ML estimates for materials that may not exist (not simulated directly)

tetragonal Sc$_{3}$Fe$_{3}$InGa$_{8}$ (P4/nmm, tetragonal)
functional: ML-r²SCAN
bulk modulus (K): 92 GPa

rhombohedral K$_{4}$Mg$_{5}$ScH$_{6}$N$_{2}$ (R-3m, rhombohedral)
functional: ML-r²SCAN
bulk modulus (K): 26 GPa

tetragonal Nd$_{6}$VAg$_{2}$Au$_{6}$ (P4/mbm, tetragonal)
functional: ML-r²SCAN
bulk modulus (K): 78 GPa

hexagonal La$_{2}$Sc$_{2}$Ga$_{3}$Co$_{3}$Ag$_{3}$ (P6$_{3}$/mmc, hexagonal)
functional: ML-r²SCAN
bulk modulus (K): 80 GPa

Au4GaY2Sb (I4/mmm)
functional: ML-r²SCAN
bulk modulus (K): 97 GPa

rhombohedral CaSrFeGe (R3m, rhombohedral)
functional: ML-r²SCAN+rVV10
bulk modulus (K): 27 GPa

monoclinic Cs$_{2}$TeCl$_{2}$F$_{4}$ (C2/c, monoclinic)
functional: ML-r²SCAN
bulk modulus (K): 14 GPa

hexagonal Zn$_{10}$Si$_{3}$ (P6$_{3}$/m, hexagonal)
functional: ML-r²SCAN
bulk modulus (K): 87 GPa

TeMgScS3 (P21/m)
functional: ML-r²SCAN
bulk modulus (K): 41 GPa

Ca2LaZr9 (P42/n)
functional: ML-r²SCAN
bulk modulus (K): 60 GPa

hexagonal Hf$_{4}$AlNi$_{8}$As$_{3}$ (P6$_{3}$mc, hexagonal)
functional: ML-r²SCAN
bulk modulus (K): 180 GPa

orthorhombic SrLaMgS$_{3}$ (Pnma, orthorhombic)
functional: ML-r²SCAN
bulk modulus (K): 59 GPa

trigonal Mg$_{2}$FePd$_{6}$Pt$_{3}$ (P3m1, trigonal)
functional: ML-r²SCAN
bulk modulus (K): 176 GPa

tetragonal Li$_{6}$Sc$_{6}$TiSb$_{9}$ (I4/mmm, tetragonal)
functional: ML-r²SCAN
bulk modulus (K): 58 GPa

PtAg4 (Im-3m)
functional: ML-r²SCAN
bulk modulus (K): 127 GPa

Ti3Nb2Ir (Cmmm)
functional: ML-r²SCAN
bulk modulus (K): 170 GPa

tetragonal PdLaPt$_{2}$ (P4/nmm, tetragonal)
functional: ML-r²SCAN
bulk modulus (K): 143 GPa

triclinic B$_{16}$H$_{20}$Ni$_{3}$N$_{14}$O$_{12}$ (P-1, triclinic)
functional: ML-r²SCAN+rVV10
bulk modulus (K): 33 GPa

monoclinic PuNbNiB (P2$_{1}$/m, monoclinic)
functional: ML-r²SCAN
bulk modulus (K): 139 GPa

tetragonal Al$_{5}$IrMn$_{4}$ (P4/mmm, tetragonal)
functional: ML-r²SCAN
bulk modulus (K): 101 GPa

tetragonal HfNb$_{2}$Si$_{2}$ (P4/mbm, tetragonal)
functional: ML-r²SCAN
bulk modulus (K): 187 GPa

tetragonal La$_{5}$Zn$_{4}$Ir (P4/mmm, tetragonal)
functional: ML-r²SCAN
bulk modulus (K): 55 GPa

triclinic Ge$_{2}$As$_{2}$S$_{7}$ (P-1, triclinic)
functional: ML-r²SCAN+rVV10
bulk modulus (K): 10 GPa

trigonal Ti$_{6}$Cr$_{4}$Ge$_{7}$O$_{29}$ (P-3c1, trigonal)
functional: ML-r²SCAN
bulk modulus (K): 197 GPa

orthorhombic Ce$_{4}$N$_{2}$S$_{3}$ (Pmma, orthorhombic)
functional: ML-r²SCAN
bulk modulus (K): 69 GPa

monoclinic NdAlBi$_{2}$ (P2$_{1}$/c, monoclinic)
functional: ML-r²SCAN
bulk modulus (K): 49 GPa

monoclinic Ni$_{2}$OsPdF$_{12}$ (P2$_{1}$, monoclinic)
functional: ML-r²SCAN+U
bulk modulus (K): 44 GPa

tetragonal RhPt$_{9}$In$_{2}$ (P4/mmm, tetragonal)
functional: ML-r²SCAN
bulk modulus (K): 231 GPa

hexagonal Ti$_{3}$In$_{3}$Al$_{2}$ (P-62m, hexagonal)
functional: ML-r²SCAN
bulk modulus (K): 98 GPa

tetragonal LaRu$_{4}$P$_{4}$ (P4/mmm, tetragonal)
functional: ML-r²SCAN
bulk modulus (K): 134 GPa

Y6AlSn2S7 (P-1)
functional: ML-r²SCAN
bulk modulus (K): 61 GPa

Rb2ZnBr4 (P21/m)
functional: ML-r²SCAN+rVV10
bulk modulus (K): 14 GPa